MgPd6Sb2 (C2/m) | ML-r2SCAN | real part of the relative permittivity at 633 nm -5.5
cubic Mg6V13Zn2Ir3 (Fm-3m) | ML-r2SCAN | real part of the relative permittivity at 633 nm 0.4
cubic In4O6F (P-43m) | ML-r2SCAN+rVV10 | real part of the relative permittivity at 633 nm 2.9
rhombohedral La2CrGe (R3m) | ML-r2SCAN+rVV10 | real part of the relative permittivity at 633 nm 3.3
trigonal Sr3Zr6Mn2Ga18Ag24 (P3m1) | ML-r2SCAN | real part of the relative permittivity at 633 nm -5.6
tetragonal La2PtZn3Al4 (P-4m2) | ML-r2SCAN | real part of the relative permittivity at 633 nm -2.5
Bi3Te6Mo2S21 (C2/m) | ML-r2SCAN+rVV10 | real part of the relative permittivity at 633 nm 13.9
trigonal MgZr4ScGa6Fe6 (P-3m1) | ML-r2SCAN | real part of the relative permittivity at 633 nm 3.3
orthorhombic Sr2Pt8P (Amm2) | ML-r2SCAN | real part of the relative permittivity at 633 nm -6.5
cubic BaPd4Sn (F-43m) | ML-r2SCAN | real part of the relative permittivity at 633 nm -1.8
hexagonal AlV2 (P63/mmc) | ML-r2SCAN | real part of the relative permittivity at 633 nm 1.3
tetragonal SrRuPtAl (I-4m2) | ML-r2SCAN | real part of the relative permittivity at 633 nm -0.9